Machine-learning estimates, not calculations

- Pb(100) (Fm$\bar{3}$m)/Bi$_2$O$_3$(10$\bar{1}$) (P2$_1$/c) stack: ML-r2SCAN+rVV10 (remark: this method failed a lab check: work of separation) W$_{sep}$ 0.4 J/m²
- RbHoS$_2$(0001) (R$\bar{3}$m)/Cs$_2$Se$_3$(110) (Cmc2$_1$) stack: ML-r2SCAN+rVV10 W$_{sep}$ 0.4 J/m²
- Ni$_3$C(01$\bar{1}$2) (R$\bar{3}$c)/SrS(100) (Fm$\bar{3}$m) stack: ML-r2SCAN+rVV10 (remark: this method failed a lab check: work of separation) W$_{sep}$ 1.5 J/m²
- NbTe$_4$(110) (P4/mcc)/ZrN(100) (Fm$\bar{3}$m) stack: ML-r2SCAN+rVV10 W$_{sep}$ 1.1 J/m²
- Cr$_5$B$_3$(101) (I4/mcm)/C(0001) (P6$_3$/mmc) stack: ML-r2SCAN+rVV10 W$_{sep}$ 1 J/m²
- interface between Au(111) and corundum-type Al$_2$O$_3$(01$\bar{1}$2): ML-r2SCAN+rVV10 (remark: this method failed a lab check: a work of adhesion's change between two substrates) W$_{sep}$ 0.8 J/m²
- La(111) on Ta2C(01−12) (anti-CdI2 structure): ML-r2SCAN+rVV10 (remark: this method has passed no lab check, and failed one on pairs that react) W$_{sep}$ 3 J/m²
- Co$_2$MnAl(110) (Fm$\bar{3}$m)/Ti$_3$AlN(110) (Pm$\bar{3}$m) stack: ML-r2SCAN+rVV10 W$_{sep}$ 4.3 J/m²
- Au(110) (Fm$\bar{3}$m)/CaCN$_2$(11$\bar{2}$0) (R$\bar{3}$m) stack: ML-r2SCAN+rVV10 (remark: this method failed a lab check: work of separation) W$_{sep}$ 0.8 J/m²
- Mo(110) (Im$\bar{3}$m)/Pd(111) (Fm$\bar{3}$m) stack: ML-r2SCAN+rVV10 W$_{sep}$ 5.1 J/m²
- Ta$_4$N$_5$(100) (I4/m)/ThRh$_3$(100) (Pm$\bar{3}$m) stack: ML-r2SCAN+rVV10 W$_{sep}$ 4.1 J/m²
- Au(111) (Fm$\bar{3}$m)/ScNbO$_4$(110) (P2/c) stack: ML-r2SCAN+rVV10 (remark: this method failed a lab check: work of separation) W$_{sep}$ 0.6 J/m²
- interface between W(110) and PdCoO$_2$(01$\bar{1}$1): ML-r2SCAN+rVV10 (remark: this method has passed no lab check, and failed one on pairs that react) W$_{sep}$ 3.7 J/m²
- F-43m ZnTe(110) on P4/nmm PrOI(001): ML-r2SCAN+rVV10 W$_{sep}$ 0.2 J/m²
- BaSiN$_2$(010) (Cmce)/Cu$_3$NbSe$_4$(110) (P$\bar{4}$3m) stack: ML-r2SCAN+rVV10 W$_{sep}$ 1 J/m²
- Pm-3m LaSn3(100) on Fm-3m ScSb(100): ML-r2SCAN+rVV10 W$_{sep}$ 1.1 J/m²
- Si$_3$N$_4$(10$\bar{1}$0) (P6$_3$/m)/Ba$_3$As$_2$O$_8$(0001) (R$\bar{3}$m) stack: ML-r2SCAN+rVV10 W$_{sep}$ 1.8 J/m²
- Co(0001) (P6$_3$/mmc)/Ta(110) (Im$\bar{3}$m) stack: ML-r2SCAN+rVV10 W$_{sep}$ 4.9 J/m²
- HfIr$_3$(111) (Pm$\bar{3}$m)/TaB$_2$(0001) (P6/mmm) stack: ML-r2SCAN+rVV10 W$_{sep}$ 5.8 J/m²
- FePt(100) (P4/mmm)/RuAl(110) (Pm$\bar{3}$m) stack: ML-r2SCAN+rVV10 W$_{sep}$ 3.9 J/m²
- HfN(100) (Fm$\bar{3}$m)/Ca$_4$Al$_6$O$_{13}$(100) (I$\bar{4}$3m) stack: ML-r2SCAN+rVV10 (remark: this method failed a lab check: work of separation) W$_{sep}$ 2.4 J/m²
- Cu$_2$GeTe$_3$(101) (Imm2)/Pt$_6$Si$_5$(001) (P2$_1$/m) stack: ML-r2SCAN+rVV10 W$_{sep}$ 2 J/m²
- P-31m Ta2N(11-2-1) on Pnma NdGaO3(110): ML-r2SCAN+rVV10 (remark: this method failed a lab check: work of separation) W$_{sep}$ 2.4 J/m²
- P6/mmm BaAg5(10-10) on P-3m1 Ag2BaS2(0001): ML-r2SCAN+rVV10 (remark: this method failed a lab check: work of separation) W$_{sep}$ 1.4 J/m²
- BaO(100) (Fm$\bar{3}$m)/AgScSe$_2$(10$\bar{1}$2) (P$\bar{3}$m1) stack: ML-r2SCAN+rVV10 W$_{sep}$ 0.9 J/m²
- P63/mmc TiSe(10-10) on P-4m2 CdZnTe2(100) [zincblende (110)]: ML-r2SCAN+rVV10 (remark: this method failed a lab check: work of separation) W$_{sep}$ 0.4 J/m²
- CuAl(10$\bar{1}$) (C2/m)/BaH$_2$(001) (Pnma) stack: ML-r2SCAN+rVV10 (remark: this method failed a lab check: work of separation) W$_{sep}$ 1.2 J/m²
- TiSi$_2$(001) (Cmcm)/Al$_2$O$_3$(01$\bar{1}$2) (R$\bar{3}$c) stack: ML-r2SCAN+rVV10 (remark: this method failed a lab check: work of separation) W$_{sep}$ 1.2 J/m²
- P21/m HfTe3(001) on P-6m2 WC(10-10): ML-r2SCAN+rVV10 W$_{sep}$ 0.6 J/m²
- Cmcm TiSi2(021) on R-3m RbDyO2(10-14): ML-r2SCAN+rVV10 (remark: this method failed a lab check: work of separation) W$_{sep}$ 1.1 J/m²
- TmAu(100) (Pm$\bar{3}$m)/CdTe(110) (F$\bar{4}$3m) stack: ML-r2SCAN+rVV10 (remark: this method failed a lab check: work of separation) W$_{sep}$ 1.6 J/m²
- ZrAl$_3$(101) (I4/mmm)/CuAl$_2$(211) (I4/mcm) stack: ML-r2SCAN+rVV10 W$_{sep}$ 2.6 J/m²